Machine-learning estimates, not calculations

{"formula": "α-quartz SiO2", "sg": "P3221", "case": "complex of the As_O substitutional defect and the Nb_Si substitutional defect at nearest-neighbour separation", "xc": "ML-HSE06", "remark": "shallow levels aren't counted", "transition level above valence band (+2/+1) [eV]": 1.69}
{"formula": "2H-MoS2", "sg": "P63/mmc", "case": "Ca on Mo's site next to interstitial Li", "xc": "ML-HSE06", "remark": "shallow levels aren't counted", "transition level above valence band (0/-1) [eV]": 0.18}